{"compound": "Ge₂NiPd₄", "space_group": "I4̄", "method": "ML-r²SCAN", "shear wave velocity [km/s]": 2.0}
{"compound": "CuInSn", "space_group": "F4̄3m", "method": "ML-r²SCAN", "shear wave velocity [km/s]": 1.9}
{"compound": "Ga₄LaSc₂", "space_group": "Immm", "method": "ML-r²SCAN", "shear wave velocity [km/s]": 3.0}
{"compound": "CsAgNpS3", "space_group": "Cmcm", "method": "ML-r²SCAN", "shear wave velocity [km/s]": 1.9}
{"compound": "AgIn₅Sc", "space_group": "P4/mmm", "method": "ML-r²SCAN", "shear wave velocity [km/s]": 1.4}
{"compound": "HfSn₆Zr₆", "space_group": "P6/mmm", "method": "ML-r²SCAN", "shear wave velocity [km/s]": 2.9}
{"compound": "Fe₆NbRh₂", "space_group": "P4₂", "method": "ML-r²SCAN", "shear wave velocity [km/s]": 3.0}
{"compound": "AgGe₂SbTe₄", "space_group": "Fmm2", "method": "ML-r²SCAN+rVV10", "shear wave velocity [km/s]": 1.8}
{"compound": "HfFe3Rh4", "space_group": "Im-3m", "method": "ML-r²SCAN", "shear wave velocity [km/s]": 2.5}
{"compound": "Bi₃GaLa₂", "space_group": "I4₁/amd", "method": "ML-r²SCAN", "shear wave velocity [km/s]": 1.8}
{"compound": "Al₂Bi₂Fe₂O₉", "space_group": "Cm", "method": "ML-r²SCAN+U", "shear wave velocity [km/s]": 2.8}
{"compound": "AuMgMn₂Te₄", "space_group": "I4̄2m", "method": "ML-r²SCAN+rVV10", "shear wave velocity [km/s]": 1.3}
{"compound": "BiPt₈Sb₂", "space_group": "P1̄", "method": "ML-r²SCAN", "shear wave velocity [km/s]": 1.5}
{"compound": "Zr2PtMg8", "space_group": "P4/mmm", "method": "ML-r²SCAN", "shear wave velocity [km/s]": 3.0}
{"compound": "Mn2Co4GaSi", "space_group": "R-3m", "method": "ML-r²SCAN", "shear wave velocity [km/s]": 3.8}
{"compound": "Ag₁₄CrIr₇Ni₁₃Rh", "space_group": "I4/mmm", "method": "ML-r²SCAN", "shear wave velocity [km/s]": 2.2}
{"compound": "vacancy-ordered double perovskite Cs₂I₆Pt", "method": "ML-r²SCAN+rVV10", "shear wave velocity [km/s]": 1.2}
{"compound": "MgN₄Nb₃", "space_group": "P4/mmm", "method": "ML-r²SCAN", "shear wave velocity [km/s]": 4.9}
{"compound": "AlAu₂Pd₃Zn", "space_group": "Pm", "method": "ML-r²SCAN", "shear wave velocity [km/s]": 1.8}
{"compound": "Ag₂Ge₃Ru₃", "space_group": "I4mm", "method": "ML-r²SCAN", "shear wave velocity [km/s]": 2.5}
{"compound": "Ge₈MgPd₈Sb₂Sr₂", "space_group": "P31m", "method": "ML-r²SCAN", "shear wave velocity [km/s]": 1.9}
{"compound": "Ca9Ti2In9Ge6W", "space_group": "Cm", "method": "ML-r²SCAN", "shear wave velocity [km/s]": 2.5}
{"compound": "CSb", "space_group": "F-43m", "method": "ML-r²SCAN", "shear wave velocity [km/s]": 3.4}
{"compound": "K₅Pb₂S₅", "space_group": "C2/m", "method": "ML-r²SCAN+rVV10", "shear wave velocity [km/s]": 1.8}